Output of a DFT surrogate for known or invented materials (not simulated directly).

compound	symmetry	theory	remark	result
orthorhombic oxovanadium(V) phosphate	P2_12_12_1	ML-r2SCAN meta-GGA	-	mean linear thermal expansion at 300 K 12 ppm/K
monoclinic Ag2Ti3O7 (100)	P2_1/m	ML-r2SCAN meta-GGA	-	surface energy 0.6 J/m²
Tl4KU3O12	Immm	ML-r2SCAN meta-GGA	-	mean electron effective mass 17 electron masses
interface between ScP and O-terminated diamond (111)	-	ML-r²SCAN with HSE06 band edges	this method failed a lab check	electron barrier 3.8 eV